# Predictions of a model fitted to DFT for possibly hypothetical materials (not calculations)

We ran ML-r²SCAN on the Hf$_2$Au/ZnO(000$\bar{1}$) contact and found that its interface energy is -4.44 J/m².
We ran ML-r²SCAN on the ErPt$_2$/α-Ga$_2$O$_3$(0001) contact and found that its interface energy is -1.62 J/m².